Estimates from a network trained on simulations (not first-principles results):

* Ca3Au2Ga4 (C2/m, #12): ML-DFT-r2SCAN reflectivity at the bottom of the spectral dip 50.4 %
* AuSbAg (P213, #198): ML-DFT-r2SCAN reflectivity at the bottom of the spectral dip 54.4 %
* TiRh3 (P63/mmc, #194): ML-DFT-r2SCAN reflectivity at the bottom of the spectral dip 59.7 %
* Er2NbAlIr4Au3 (I-42m, #121): ML-DFT-r2SCAN reflectivity at the bottom of the spectral dip 48.9 %
* Nb4BS5 (C2/m): ML-DFT-r2SCAN reflectivity at the bottom of the spectral dip 37.9 %
* SrMgGaIn2 (I4mm): ML-DFT-r2SCAN reflectivity at the bottom of the spectral dip 56.6 %
* CaRhCuSi2 (I-4m2, #119): ML-DFT-r2SCAN reflectivity at the bottom of the spectral dip 31.0 %
* ScNiAs2Rh (P-1, #2): ML-DFT-r2SCAN reflectivity at the bottom of the spectral dip 46.3 %
* SrNi4Sb12 (Im-3, #204): ML-DFT-r2SCAN reflectivity at the bottom of the spectral dip 55.1 %
* DyFeBi (P-62m, #189): ML-DFT-r2SCAN reflectivity at the bottom of the spectral dip 42.0 %
* Sm3Al4Ge4 (Immm, #71): ML-DFT-r2SCAN reflectivity at the bottom of the spectral dip 51.4 %
* Mg9PPt2 (P4/mmm, #123): ML-DFT-r2SCAN reflectivity at the bottom of the spectral dip 56.9 %